Calculated results with some random noise added

With approximate r²SCAN, we obtain for In diffusing interstitially in hexagonal Si3N4 (trisilicon tetranitride) (P63/m) (β-phase, q=+1) a migration barrier along [0 0 1] of 0.1 eV. Calculations on migration of the N_O–V_O pair in monoclinic Al2O3 (aluminium oxide) (C2/m) (θ-phase, q=-1) with approximate r²SCAN (remark: At the highest saddle the closed shell isn't the lowest electronic state) yield a migration barrier along [0 1 0] of 4.56 eV.